Approximate values from a learned model for possibly hypothetical materials (not calculations):

| Formula | Space group | Functional | ε2^inter(1.25 eV) |
|---|---|---|---|
| Sr2AuMg2 intermetallic | C2/m, no. 12 | ML-DFT (r2SCAN) | 20.4 |
| Te2Zn3Ga2 | C2/m, no. 12 | ML-DFT (r2SCAN) | 15.8 |
| IrFCuZn | F-43m | ML-DFT (r2SCAN) | 15.1 |
| LaCuZn2 intermetallic | Cmcm, no. 63 | ML-DFT (r2SCAN) | 29.7 |
| Ca3Ag11 intermetallic | Immm, no. 71 | ML-DFT (r2SCAN) | 21.2 |
| Y2Pd3Au4 intermetallic | Fmmm, no. 69 | ML-DFT (r2SCAN) | 28.7 |
| Ta5GaAs2 (tantalum gallium arsenide) | Immm, no. 71 | ML-DFT (r2SCAN) | 30.9 |
| FrZn2F6 (francium zinc fluoride) | P-31m, no. 162 | ML-DFT (r2SCAN) | 0.571 |
| TiMnRhIr intermetallic | F-43m, no. 216 | ML-DFT (r2SCAN) | 34.2 |
| Fe5Al4O2N3 | P-4m2 | ML-DFT (r2SCAN) | 14.4 |
| Zr2Pd2As3 (zirconium palladium arsenide) | C2/m, no. 12 | ML-DFT (r2SCAN) | 27.6 |
| Mo2Pt2Rh intermetallic | P4/mbm, no. 127 | ML-DFT (r2SCAN) | 51.0 |
| Pd2Pb3Si2 (palladium lead silicide) | C2/m, no. 12 | ML-DFT (r2SCAN) | 36.3 |
| CaAuIn6 intermetallic | P4/mmm, no. 123 | ML-DFT (r2SCAN) | 37.0 |
| UPt5Cd2 intermetallic | P4/mmm, no. 123 | ML-DFT (r2SCAN) | 33.6 |
| Sr2TiCuGe2Pd9 | Cm, no. 8 | ML-r²SCAN+rVV10 | 27.8 |